Cu2ZnSiS4 (Pc), Fe_Zn defect
functional: ML-DFT-HSE06
remark: further charges may be stable
transition level above valence band (0/-1): 2.3 eV

GeP2 (Pbam), Si_P defect
functional: ML-r2SCAN+rVV10 with HSE06 band edges
remark: further charges may be stable
transition level above valence band (0/-1): 0.7 eV

sulvanite-type Cu3TaTe4, N_Te defect
functional: ML-r2SCAN+rVV10 with HSE06 band edges
remark: further charges may be stable
transition level above valence band (0/-1): 0.2 eV

CdIn2GeAs4 (I-42m), Fe_Ge defect
functional: ML-r2SCAN+rVV10 with HSE06 band edges
remark: further charges may be stable
transition level above valence band (0/-1): 0.2 eV